monoclinic Zn3AuGa3 in C2/m, no. 12 by ML-r2SCAN → cohesive energy E_c including the spin-orbit interaction 2.34 eV atom⁻¹
rhombohedral Cs3Y3HfS8 in R-3m, no. 166 by ML-r2SCAN+rVV10 → cohesive energy E_c including the spin-orbit interaction 5.19 eV atom⁻¹
CrRhTe4 in P2/m by ML-r2SCAN+rVV10 → cohesive energy E_c including the spin-orbit interaction 3.44 eV atom⁻¹
orthorhombic In4AuZn8 in Pmm2, no. 25 by ML-r2SCAN → cohesive energy E_c including the spin-orbit interaction 1.89 eV atom⁻¹
Hg3In4Sb2 in P-1 by ML-r2SCAN+rVV10 → cohesive energy E_c including the spin-orbit interaction 2.00 eV atom⁻¹
tetragonal MnPd12Zn3 in P4/mmm, no. 123 by ML-r2SCAN → cohesive energy E_c including the spin-orbit interaction 3.93 eV atom⁻¹
orthorhombic ScMg2Sn3 in Cmmm, no. 65 by ML-r2SCAN → cohesive energy E_c including the spin-orbit interaction 3.03 eV atom⁻¹
tetragonal KYSnBr6 in P-4, no. 81 by ML-r2SCAN+rVV10 → cohesive energy E_c including the spin-orbit interaction 3.50 eV atom⁻¹
tetragonal CaIrSi in P4/nmm, no. 129 by ML-r2SCAN+rVV10 → cohesive energy E_c including the spin-orbit interaction 5.46 eV atom⁻¹
CaMgZn4Ir4 in C2 by ML-r2SCAN → cohesive energy E_c including the spin-orbit interaction 3.83 eV atom⁻¹
orthorhombic Sc2Ga2Sn in Cmmm, no. 65 by ML-r2SCAN → cohesive energy E_c including the spin-orbit interaction 3.92 eV atom⁻¹
trigonal Sc2MgRu3 in P-3m1, no. 164 by ML-r2SCAN → cohesive energy E_c including the spin-orbit interaction 5.02 eV atom⁻¹